{"formula": "MnV9Fe2O24", "sg": "No. 139", "xc": "ML-r2SCAN meta-GGA", "atomization energy per atom with SOC [eV per atom]": 5.78}